Estimated by a model fitted to DFT

* tungstenite (tungsten disulphide) in P63/mmc, Vac_W–Ti_W: ML-estimated DFT-HSE06 binding energy (positive if they attract) (Ti_W(-1) + v_W(-1) → Ti_W–v_W(-2)) 0.49 eV
* 4H-carborundum, substitutional vanadium on the silicon site next to substitutional titanium on the silicon site: surrogate DFT-HSE06 binding energy (positive if they attract) (Ti_Si(0) + vanadium_Si(+1) → Ti_Si–vanadium_Si(+1)) 0.19 eV
* bixbyite indium sesquioxide in Ia-3, H_i–Li_In: ML-predicted DFT-HSE06 binding energy (positive if they attract) (Li_In(+1) + H_i(+1) → Li_In–H_i(+2)) 0.47 eV
* gallium(III) nitride (GaN), Zn_Ga–La_Ga: estimated DFT-HSE06 binding energy (positive if they attract) (La_Ga(0) + Zn_Ga(-1) → La_Ga–Zn_Ga(-1)) 0.1 eV
* alpha-quartz germanium oxide in P3121, C_i–Vac_Ge: ML-DFT-HSE06 binding energy (positive if they attract) (v_Ge(0) + C_i(0) → v_Ge–C_i(0)) 6.57 eV
* bixbyite yttrium(III) oxide, K_i–Ga_Y: ML-estimated DFT-HSE06 binding energy (positive if they attract) (between neutral defects) 1.18 eV
* indium gallium zinc oxide (InGaZnO4) in P2/m, Ca_In–B_In, an ordered alloy: surrogate DFT-HSE06 binding energy (positive if they attract) (between neutral defects) 0.73 eV
* α-Al2O3 in R-3c, Lu on Al's site next to interstitial H: ML-predicted DFT-HSE06 binding energy (positive if they attract) (Lu_Al(0) + H_i(-1) → Lu_Al–H_i(-1)) 0.57 eV
* diamond cubic Si in Fd-3m, C on Si's site next to interstitial vanadium (V, which isn't a vacancy): ML-predicted DFT-HSE06 binding energy (positive if they attract) (Fermi level at the valence band's top) -0.03 eV
* monoclinic hafnium dioxide in P21/c, Si_Hf–K_Hf: ML-estimated DFT-HSE06 binding energy (positive if they attract) (between neutral defects) 2 eV
* monoclinic zirconium oxide, Ta_Zr–Al_Zr: estimated DFT-HSE06 binding energy (positive if they attract) (Al_Zr(+1) + Ta_Zr(+1) → Al_Zr–Ta_Zr(+2)) 0 eV
* calcium difluoride (CaF2) in Fm-3m, Sb_Ca–Ga_Ca: estimated DFT-HSE06 binding energy (positive if they attract) (between neutral defects) 1.9 eV
* diamond-cubic Ge in Fd-3m, Si on Ge's site next to interstitial Fe: surrogate DFT-HSE06 binding energy (positive if they attract) (Fermi level at the conduction band's bottom) 0.09 eV
* zinc(II) oxide (ZnO), Ni_i–Cd_Zn: estimated DFT-HSE06 binding energy (positive if they attract) (Cd_Zn(0) + Ni_i(+2) → Cd_Zn–Ni_i(+2)) 0.11 eV
* quartz (silicon dioxide) in P3221, O_i–Mg_Si: ML-estimated DFT-HSE06 binding energy (positive if they attract) (Fermi level at mid-gap) 1.11 eV
* rhombohedral LaAlO3 in R-3c, F on O's site next to Ge on Al's site: ML-predicted DFT-HSE06 binding energy (positive if they attract) (between neutral defects) 0.53 eV